# Properties predicted by machine learning for possibly hypothetical materials

When CaAg4Sb2 [No. 166] is calculated with ML-DFT (r2SCAN), the interband ε2 (0.5 eV) is 5.5. We ran ML-r2SCAN with spin–orbit coupling on Ca2MgCuPd2F14 [No. 141] and found that its r2SCAN gap with the coupling is 0.86 eV.